Rough figures, taken from calculations and perturbed at random

Formula & Space group & Case & Functional & Remark & Result \\
\hline
ordered zinc blende InGaAs$_2$ & #115 & interstitial silver (Ag$_{i}$) diffusion, q = +1 & approximate DFT (r2SCAN) & - & migration barrier (in all three dimensions) 0.48 eV \\
Al & - & diffusion of aluminum-site tantalum via aluminum vacancies & approximate DFT (r2SCAN) & - & migration barrier (in all three dimensions) 2.45 eV \\
rutile SnO$_2$ & #136 & interstitial potassium (K$_{i}$) diffusion, q = +1 & approximate DFT (r2SCAN) & - & migration barrier (along [0 0 1]) 0.2 eV \\
monoclinic HfO$_2$ & #14 & interstitial tantalum (Ta$_{i}$) diffusion, q = +2, unpaired electrons: 1 & approximate DFT (r2SCAN) & - & migration barrier (along [1 0 1]) 2.46 eV \\
bixbyite Sc$_2$O$_3$ & #206 & interstitial boron (B$_{i}$) diffusion, q = +3 & approximate DFT (r2SCAN) & - & migration barrier (in all three dimensions) 2.37 eV \\
rhombohedral LaAlO$_3$ & #167 & interstitial magnesium (Mg$_{i}$) diffusion, q = +2 & approximate hybrid DFT (HSE06) & 2 of the search's elastic bands or relaxations gave no result, which could hide a lower path & migration barrier (in all three dimensions) 0.67 eV \\
ZrO2 & P21/c & Cu migration by the interstitial mechanism, monoclinic, charge +2, unpaired electrons: 1 & approximate DFT (r2SCAN) & - & migration barrier (in all three dimensions) 2.78 eV \\
garnet Y$_3$Al$_5$O$_{12}$ & #230 & interstitial magnesium (Mg$_{i}$) diffusion, q = +2 & approximate hybrid DFT (HSE06) & - & migration barrier (in all three dimensions) 0.94 eV \\